RhZr<sub>2</sub>Te<sub>6</sub> (rhodium zirconium telluride) (space group R-3m, No. 166) by ML-DFT-r2SCAN → shear modulus of elasticity 11.5 GPa
Ac<sub>2</sub>AuGe<sub>2</sub> (actinium gold germanide) (space group P4/mbm, No. 127) by ML-DFT-PBEsol → shear modulus of elasticity 32.1 GPa
intermetallic Zr<sub>3</sub>NbAl<sub>2</sub> (space group P-3m1, No. 164) by ML-DFT-r2SCAN → shear modulus of elasticity 59 GPa
ZrSnF<sub>6</sub> (zirconium tin fluoride) (space group P2/c, No. 13) by ML-r²SCAN+rVV10 → shear modulus of elasticity 29.3 GPa
SrAlSb (strontium aluminum antimonide) (space group Pnma, No. 62) by ML-r²SCAN+rVV10 → shear modulus of elasticity 25.6 GPa
Tm14SnSb2Te5 (space group P-62m) by ML-r²SCAN+rVV10 → shear modulus of elasticity 38.9 GPa
NiLaB<sub>3</sub>O<sub>7</sub> (space group Cmme, No. 67) by ML-DFT-r2SCAN → shear modulus of elasticity 123 GPa
intermetallic Hf<sub>5</sub>Rh<sub>6</sub>In (space group Immm, No. 71) by ML-DFT-r2SCAN → shear modulus of elasticity 48.9 GPa